Surrogate-model predictions

ML-estimated r2SCAN+rVV10 gives the rhombohedral Bi3Se4 (0001)/A15 Nb3Te (100) interface a work of separation of 2.6 J/m². ML-estimated r2SCAN+rVV10 gives the hexagonal BaAg5 (0001)/antiperovskite Ti3InN (111) interface a work of separation of 2.5 J/m². ML-estimated r2SCAN+rVV10 gives the hexagonal Zr (10-11)/tetragonal ZnF2 (100) interface (remark: this method failed a lab check: work of separation) a work of separation of 3.2 J/m². ML-estimated r2SCAN+rVV10 gives the triclinic Nb2Se9 (010)/rock-salt NiO (100) interface a work of separation of 0.6 J/m². ML-estimated r2SCAN+rVV10 predicts that the rhombohedral Bi (0001)/orthorhombic OsP2 (010) interface (remark: this method failed a lab check: work of separation) has a work of separation of 0.8 J/m². ML-estimated r2SCAN+rVV10 predicts that Pm-3m RuAl(110) on P21/c SrBiO3(010) (remark: this method failed a lab check: work of separation) has a work of separation of 3 J/m². ML-estimated r2SCAN+rVV10 predicts that the tetragonal W2B (001)/cubic Pd3Sn (110) interface has a work of separation of 4.4 J/m². ML-estimated r2SCAN+rVV10 gives the cubic FeSi (100)/cubic LuNiSb (100) interface a work of separation of 3.5 J/m². ML-estimated r2SCAN+rVV10 predicts that R-3c AlF3(10-14) on P3221 SiO2(10-11) has a work of separation of 2 J/m². ML-estimated r2SCAN+rVV10 predicts that the C-type Pr2O3 (110)/cubic Si (110) interface has a work of separation of 2 J/m². ML-estimated r2SCAN+rVV10 gives RuAl (110) deposited on Ti-terminated Ti2SnC (0001) (remark: this method has passed no lab check, and failed one on pairs that react) a work of separation of 4.9 J/m². ML-estimated r2SCAN+rVV10 predicts that the tetragonal Ti5Si4 (100)/tetragonal KN3 (100) interface (remark: this method failed a lab check: work of separation) has a work of separation of 1.1 J/m². ML-estimated r2SCAN+rVV10 predicts that the cubic ZnS (100)/cubic BeS (100) interface has a work of separation of 1.1 J/m². ML-estimated r2SCAN+rVV10 gives the hexagonal VB2 (10-11)/tetragonal BiOBr (001) interface (remark: this method failed a lab check: work of separation) a work of separation of 0.4 J/m². ML-estimated r2SCAN+rVV10 gives the hexagonal Hf5Ge3 (0001)/orthorhombic YCuS2 (001) interface (remark: this method failed a lab check: work of separation) a work of separation of 1.5 J/m². ML-estimated r2SCAN+rVV10 gives the rhombohedral LaAlO3 (11-20)/cubic Ar (110) interface a work of separation of 0.2 J/m². ML-estimated r2SCAN+rVV10 gives the WC-type MoP (10-11)/cubic MgPd (110) interface a work of separation of 2.9 J/m². ML-estimated r2SCAN+rVV10 predicts that the hexagonal ZrB2 (10-11)/fcc Pt (110) interface has a work of separation of 4.8 J/m². ML-estimated r2SCAN+rVV10 gives Fd-3m NdPt2(100) on Pm-3m ZrRu(110) a work of separation of 3.5 J/m². ML-estimated r2SCAN+rVV10 predicts that the cubic TiPtGe (110)/monoclinic Ba2ZnO3 (001) interface has a work of separation of 1.9 J/m². ML-estimated r2SCAN+rVV10 predicts that the rhombohedral Ti8C5 (01-12)/tetragonal TiAl3 (001) interface has a work of separation of 3.1 J/m². ML-estimated r2SCAN+rVV10 predicts that the D022 NbGa3 (101)/tetragonal LuPO4 (110) interface (remark: this method failed a lab check: work of separation) has a work of separation of 0.8 J/m². ML-estimated r2SCAN+rVV10 predicts that the orthorhombic Pt2Ge3 (100)/orthorhombic AuSn4 (001) interface has a work of separation of 2 J/m². ML-estimated r2SCAN+rVV10 predicts that Nb(110) on OsB2(110) (ruthenium diboride structure) (remark: this method has passed no lab check, and failed one on pairs that react) has a work of separation of 5 J/m². ML-estimated r2SCAN+rVV10 predicts that the half-Heusler LiZnN (110)/hexagonal NaO (10-10) interface has a work of separation of 1.4 J/m². ML-estimated r2SCAN+rVV10 predicts that the tetragonal FePt (100)/β-NaN3 (01-12) interface (remark: this method failed a lab check: work of separation) has a work of separation of 1.5 J/m². ML-estimated r2SCAN+rVV10 predicts that CoAl(110) on Ta3N5(110) (pseudobrookite structure) (remark: this method failed its lab check) has a work of separation of 1.9 J/m². ML-estimated r2SCAN+rVV10 predicts that the rock-salt LiI (110)/tetragonal Ba2ZnN2 (110) interface has a work of separation of 0.5 J/m². ML-estimated r2SCAN+rVV10 predicts that the bcc Na (110)/tetragonal CoGa3 (111) interface has a work of separation of 1.2 J/m². ML-estimated r2SCAN+rVV10 predicts that the tetragonal W2B (001)/bcc Li (100) interface has a work of separation of 2.5 J/m². ML-estimated r2SCAN+rVV10 gives I41/a SrZnF4(001) on R-3m NaYS2(10-14) a work of separation of 1.1 J/m². ML-estimated r2SCAN+rVV10 gives the cubic LaN (100)/cubic ZnS (100) interface a work of separation of 1.5 J/m².